| Crystal | Symmetry | System | Theory | Result |
|---|---|---|---|---|
| Pr3InC (211) surface | #221 | - | ML-RPBE | adsorption energy of CH3 by RPBE 0.16 eV |
| Ta2Nb6Zn9Cu3Si4 | P3m1 | (11-20) surface | ML-RPBE | adsorption energy of OH by RPBE -1.53 eV |
| DyInO3 (100) surface | #12 | - | an ML model of the study of adsorption in HSE06 (starting from r2SCAN's structures) | adsorption energy of OH by HSE06 2.37 eV |
| CaCo5 (10-10) surface | #191 | - | ML-r2SCAN | adsorption energy of CO by r2SCAN -2.12 eV |
| TcSi3 (20-1) surface | #15 | - | ML-RPBE | adsorption energy of O by RPBE -0.62 eV |
| ordered Hg0.5Mg1.5SbN3 (001) surface | #4 | - | an ML model of the study of adsorption in HSE06 (starting from r2SCAN+rVV10's structures) | adsorption energy of O by HSE06 2.20 eV |
| NbVO5 (100) surface | #62 | - | an ML model of the study of adsorption in HSE06 (starting from r2SCAN's structures) | adsorption energy of OH by HSE06 2.41 eV |
| Na2SrAl4Si4 (001) surface | #139 | - | ML-RPBE | adsorption energy of OH by RPBE -0.43 eV |